Approximate values from a learned model for known or invented materials.

| Formula | Symmetry | Method | Total DOS at the Fermi energy [per eV per atom] |
|---|---|---|---|
| Zn3Ba2Ge | Fmmm | ML-r2SCAN | 0.466 |
| GaAuPd2 | I4/mmm | ML-r2SCAN+rVV10 | 0.246 |